Machine-learning estimates for known or invented materials (not simulated directly):

ML-r2SCAN+rVV10 predicts that C12H14Cl2Se (P-1, no. 2) has a predicted minimum direct band gap with spin-orbit coupling of 3.15 eV.